Estimated by a model fitted to DFT

formula	functional	remark	work of separation [J m-2]
Pnma Ca2Si(011) on R-3c NdAlO3(10-14)	ML-estimated r2SCAN+rVV10	-	1.3
Pm-3m ZrRu(111) on I4/mcm Cr5B3(001)	ML-estimated r2SCAN+rVV10	-	4.9
SnO2 (100)/GaF3 (01-12) junction	ML-estimated r2SCAN+rVV10	-	1.2
V3Sn (100)/Be (0001) junction	ML-estimated r2SCAN+rVV10	-	2.9
Nb3Se4 (10-10)/KTbS2 (0001) junction	ML-estimated r2SCAN+rVV10	this method failed a lab check: work of separation	0.4
Sr3GaN3 (0001)/CaWO4 (112) junction	ML-estimated r2SCAN+rVV10	-	0.9
P-6m2 GaSe(0001) on I41/a CaZnF4(112)	ML-estimated r2SCAN+rVV10	-	0.3
Mo5Si3 (110)/W2B (211) junction	ML-estimated r2SCAN+rVV10	-	4.8
F-43m BAs(110) on Fddd Ag2SO4(011)	ML-estimated r2SCAN+rVV10	-	1.2
NiMnSb (111)/Gd2BiO2 (101) junction	ML-estimated r2SCAN+rVV10	-	2.1
Pm-3m ZrRu(111) on Pm-3n W(111)	ML-estimated r2SCAN+rVV10	-	5.4
SrTiO3 (110)/MgF2 (100) junction	ML-estimated r2SCAN+rVV10	-	1.7
RuO2 (101)/GaS (0001) junction	ML-estimated r2SCAN+rVV10	this method failed a lab check: work of separation	0.3
Fe3Al (100)/RbMnF3 (100) junction	ML-estimated r2SCAN+rVV10	this method failed a lab check: work of separation	1.8
I41/amd Sn(100) on Fm-3m Yb(100)	ML-estimated r2SCAN+rVV10	-	1.9
ThRh3 (111)/NiCl2 (0001) junction	ML-estimated r2SCAN+rVV10	this method failed a lab check: work of separation	0.6